Properties predicted by machine learning for possibly hypothetical materials (not first-principles results).

Calculations on an amorphous SiO2–HfO2 dielectric stack incorporating a layer of Hg–Mo–O with cation fractions of 50% Hg and 50% Mo with ML-r2SCAN meta-GGA (remark: a learned potential made the glass; this method failed a lab check; the HfO2 is largely crystalline) yield a threshold voltage shift ΔV_th of -0.660 V. With ML-r2SCAN meta-GGA, we obtain for amorphous SiO2/HfO2 with an oxide layer of 75% P and 25% Y (remark: a learned potential made the glass; this method failed a lab check; the HfO2 is largely crystalline) a threshold voltage shift ΔV_th of -0.414 V. Calculations on (P,V)O_x-inserted amorphous SiO2/HfO2 at a cation dose of 10.9×10¹⁴ cm⁻² (50% P, 50% V) with ML-r2SCAN meta-GGA (remark: a learned potential made the glass; this method failed a lab check; the HfO2 is largely crystalline) yield a threshold voltage shift ΔV_th of -0.387 V. With ML-r2SCAN meta-GGA, we obtain for an amorphous SiO2–HfO2 dielectric stack incorporating a layer of Yb–Ge–O with cation fractions of 75% Yb and 25% Ge (remark: a learned potential made the glass; this method failed a lab check; the HfO2 is largely crystalline) a threshold voltage shift ΔV_th of -0.212 V. Calculations on an amorphous SiO2–HfO2 dielectric stack incorporating a layer of Ga–Ge–O with cation fractions of 50% Ga and 50% Ge with ML-r2SCAN meta-GGA (remark: a learned potential made the glass; this method failed a lab check; the HfO2 is largely crystalline) yield a threshold voltage shift ΔV_th of 0.069 V. With ML-r2SCAN meta-GGA, we obtain for (Ra,Zr)O_x-inserted amorphous SiO2/HfO2 at a cation dose of 10.9×10¹⁴ cm⁻² (50% Ra, 50% Zr) (remark: a learned potential made the glass; this method failed a lab check; the HfO2 is largely crystalline) a threshold voltage shift ΔV_th of -0.739 V. With ML-r2SCAN meta-GGA, we obtain for amorphous SiO2/HfO2 with an oxide layer of 50% Ca and 50% W (remark: a learned potential made the glass; this method failed a lab check; the HfO2 is largely crystalline) a threshold voltage shift ΔV_th of -0.493 V. Calculations on amorphous SiO2/HfO2 with an oxide layer of 50% Ag and 50% Lu, at 10.9×10¹⁴ cations/cm² with ML-r2SCAN meta-GGA (remark: a learned potential made the glass; this method failed a lab check; the HfO2 is largely crystalline) yield a threshold voltage shift ΔV_th of -0.804 V. With ML-r2SCAN meta-GGA, we obtain for an amorphous SiO2–HfO2 dielectric stack incorporating a layer of Ac–Zr–O with cation fractions of 50% Ac and 50% Zr (remark: a learned potential made the glass; this method failed a lab check; the HfO2 is largely crystalline) a threshold voltage shift ΔV_th of -0.408 V. With ML-r2SCAN meta-GGA, we obtain for an amorphous SiO2–HfO2 dielectric stack incorporating a layer of W–P–O with cation fractions of 75% W and 25% P (remark: a learned potential made the glass; this method failed a lab check; the HfO2 is largely crystalline) a threshold voltage shift ΔV_th of -0.269 V. Calculations on an amorphous SiO2–HfO2 dielectric stack incorporating a layer of Po–Nb–O with cation fractions of 75% Po and 25% Nb with ML-r2SCAN meta-GGA (remark: a learned potential made the glass; this method failed a lab check; the HfO2 is largely crystalline) yield a threshold voltage shift ΔV_th of -0.855 V. With ML-r2SCAN meta-GGA, we obtain for an amorphous SiO2–HfO2 dielectric stack incorporating a layer of Ga–Tm–O with cation fractions of 75% Ga and 25% Tm (remark: a learned potential made the glass; this method failed a lab check; the HfO2 is largely crystalline) a threshold voltage shift ΔV_th of 0.023 V. Calculations on an amorphous SiO2–HfO2 dielectric stack incorporating a layer of Na–V–O with cation fractions of 75% Na and 25% V with ML-r2SCAN meta-GGA (remark: a learned potential made the glass; this method failed a lab check; the HfO2 is largely crystalline) yield a threshold voltage shift ΔV_th of -1.340 V. Calculations on amorphous SiO2/HfO2 with an oxide layer of 75% Ge and 25% C with ML-r2SCAN meta-GGA (remark: a learned potential made the glass; this method failed a lab check; the HfO2 is largely crystalline) yield a threshold voltage shift ΔV_th of -0.186 V. Calculations on an amorphous SiO2–HfO2 dielectric stack incorporating a layer of Ra–Tm–O with cation fractions of 75% Ra and 25% Tm with ML-r2SCAN meta-GGA (remark: a learned potential made the glass; this method failed a lab check; the HfO2 is largely crystalline) yield a threshold voltage shift ΔV_th of -0.913 V. Calculations on amorphous SiO2/HfO2 with an oxide layer of 75% Ti and 25% Sc with ML-r2SCAN meta-GGA (remark: a learned potential made the glass; this method failed a lab check; the HfO2 is largely crystalline) yield a threshold voltage shift ΔV_th of -0.066 V. With ML-r2SCAN meta-GGA, we obtain for an amorphous SiO2–HfO2 dielectric stack incorporating a layer of V–Eu–O with cation fractions of 75% V and 25% Eu (remark: a learned potential made the glass; this method failed a lab check; the HfO2 is largely crystalline) a threshold voltage shift ΔV_th of -0.255 V. With ML-r2SCAN meta-GGA, we obtain for amorphous SiO2/HfO2 with an oxide layer of 75% Ag and 25% Gd (remark: a learned potential made the glass; this method failed a lab check; the HfO2 is largely crystalline) a threshold voltage shift ΔV_th of -0.887 V. With ML-r2SCAN meta-GGA, we obtain for an amorphous SiO2–HfO2 dielectric stack incorporating a layer of Al–Tc–O with cation fractions of 75% Al and 25% Tc (remark: a learned potential made the glass; this method failed a lab check; the HfO2 is largely crystalline) a threshold voltage shift ΔV_th of 0.041 V. With ML-r2SCAN meta-GGA, we obtain for an amorphous SiO2–HfO2 dielectric stack incorporating a layer of Sr–Na–O with cation fractions of 75% Sr and 25% Na (remark: a learned potential made the glass; this method failed a lab check; the HfO2 is largely crystalline) a threshold voltage shift ΔV_th of -1.323 V. With ML-r2SCAN meta-GGA, we obtain for an amorphous SiO2–HfO2 dielectric stack incorporating a layer of Ta–Sr–O with cation fractions of 75% Ta and 25% Sr (remark: a learned potential made the glass; this method failed a lab check; the HfO2 is largely crystalline) a threshold voltage shift ΔV_th of -0.440 V. Calculations on amorphous SiO2/HfO2 with an oxide layer of 75% Sn and 25% Ac with ML-r2SCAN meta-GGA (remark: a learned potential made the glass; this method failed a lab check; the HfO2 is largely crystalline) yield a threshold voltage shift ΔV_th of -0.219 V. Calculations on an amorphous SiO2–HfO2 dielectric stack incorporating a layer of Tm–B–O with cation fractions of 75% Tm and 25% B with ML-r2SCAN meta-GGA (remark: a learned potential made the glass; this method failed a lab check; the HfO2 is largely crystalline) yield a threshold voltage shift ΔV_th of -0.212 V. With ML-r2SCAN meta-GGA, we obtain for an amorphous SiO2–HfO2 dielectric stack incorporating a layer of Nb–U–O with cation fractions of 75% Nb and 25% U (remark: a learned potential made the glass; this method failed a lab check; the HfO2 is largely crystalline) a threshold voltage shift ΔV_th of -0.259 V. With ML-r2SCAN meta-GGA, we obtain for an amorphous SiO2–HfO2 dielectric stack incorporating a layer of Yb–Ca–O with cation fractions of 75% Yb and 25% Ca (remark: a learned potential made the glass; this method failed a lab check; the HfO2 is largely crystalline) a threshold voltage shift ΔV_th of -0.439 V. With ML-r2SCAN meta-GGA, we obtain for an amorphous SiO2–HfO2 dielectric stack incorporating a layer of Dy–Po–O with cation fractions of 75% Dy and 25% Po (remark: a learned potential made the glass; this method failed a lab check; the HfO2 is largely crystalline) a threshold voltage shift ΔV_th of -0.684 V. With ML-r2SCAN meta-GGA, we obtain for an amorphous SiO2–HfO2 dielectric stack incorporating a layer of Dy–Y–O with cation fractions of 50% Dy and 50% Y (remark: a learned potential made the glass; this method failed a lab check; the HfO2 is largely crystalline) a threshold voltage shift ΔV_th of -0.390 V. With ML-r2SCAN meta-GGA, we obtain for an amorphous SiO2–HfO2 dielectric stack incorporating a layer of Pr–W–O with cation fractions of 50% Pr and 50% W (remark: a learned potential made the glass; this method failed a lab check; the HfO2 is largely crystalline) a threshold voltage shift ΔV_th of -0.383 V. With ML-r2SCAN meta-GGA, we obtain for an amorphous SiO2–HfO2 dielectric stack incorporating a layer of Ba–Lu–O with cation fractions of 75% Ba and 25% Lu (remark: a learned potential made the glass; this method failed a lab check; the HfO2 is largely crystalline) a threshold voltage shift ΔV_th of -1.128 V. Calculations on an amorphous SiO2–HfO2 dielectric stack incorporating a layer of Nd–Al–O with cation fractions of 75% Nd and 25% Al with ML-r2SCAN meta-GGA (remark: a learned potential made the glass; this method failed a lab check; the HfO2 is largely crystalline) yield a threshold voltage shift ΔV_th of -0.455 V. With ML-r2SCAN meta-GGA, we obtain for an amorphous SiO2–HfO2 dielectric stack incorporating a layer of In–Na–O with cation fractions of 75% In and 25% Na (remark: a learned potential made the glass; this method failed a lab check; the HfO2 is largely crystalline) a threshold voltage shift ΔV_th of -0.648 V. With ML-r2SCAN meta-GGA, we obtain for an amorphous SiO2–HfO2 dielectric stack incorporating a layer of Ga–Nd–O with cation fractions of 50% Ga and 50% Nd (remark: a learned potential made the glass; this method failed a lab check; the HfO2 is largely crystalline) a threshold voltage shift ΔV_th of -0.307 V.